A fitted model's guesses for materials that may not exist (not first-principles results).

- Pm-3m Ca3SnO(100) on P63mc BeO(0001)A: ML-r2SCAN+rVV10 with HSE06 band edges Ev(Ca3SnO) - Ev(BeO) 6.00 eV
- PbTiO3(100) [P4mm]/Ba2OTe(001) [P4/nmm] junction: ML-r2SCAN+rVV10 with HSE06 band edges Ev(PbTiO3) - Ev(Ba2OTe) -1.25 eV
- KH(100) [Fm-3m]/MoS2(0001) [R3m] junction: ML-r2SCAN+rVV10 with HSE06 band edges Ev(KH) - Ev(MoS2) 0.45 eV
- KTbS2(10-14) [R-3m]/HfO2(111) [Fm-3m] junction, fit 2: ML-r2SCAN+rVV10 with HSE06 band edges (remark: 4f levels left out) Ev(KTbS2) - Ev(HfO2) 1.91 eV
- CdGeAs2(101) [I-42d]/GaSe(0001) [P-6m2] junction: ML-r2SCAN+rVV10 with HSE06 band edges Ev(CdGeAs2) - Ev(GaSe) 0.78 eV
- Be2C(111) [Fm-3m]/Hf2N2S(0001) [P-3m1] junction: ML-r2SCAN+rVV10 with HSE06 band edges Ev(Be2C) - Ev(Hf2N2S) 1.27 eV
- Li3TaO4(001) [C2/c]/FeAs2(001) [Pnnm] junction: ML-r2SCAN+rVV10 with HSE06 band edges Ev(Li3TaO4) - Ev(FeAs2) -3.31 eV
- AlInAs2(112) [P-4m2] [zincblende (110)]/MgSiAs2(001) [I-42d] junction, fit 2: ML-r2SCAN+rVV10 with HSE06 band edges Ev(AlInAs2) - Ev(MgSiAs2) 0.08 eV
- InSe(0001) [P-6m2]/MgB4(001) [Pnma] junction: ML-r2SCAN+rVV10 with HSE06 band edges Ev(InSe) - Ev(MgB4) -0.99 eV
- SrMg2Bi2(0001) [P-3m1]/YOF(0001) [R-3m] junction: ML-r2SCAN+rVV10 with HSE06 band edges Ev(SrMg2Bi2) - Ev(YOF) 5.22 eV
- Ge2ON2(110) [Cmc2_1]/NaNO3(10-14) [R-3c] junction, fit 2: ML-r2SCAN+rVV10 with HSE06 band edges Ev(Ge2ON2) - Ev(NaNO3) 1.10 eV
- P-3m1 La2O2Se(0001) on P42/nmc ZrO2(100): ML-r2SCAN+rVV10 with HSE06 band edges Ev(La2O2Se) - Ev(ZrO2) 1.84 eV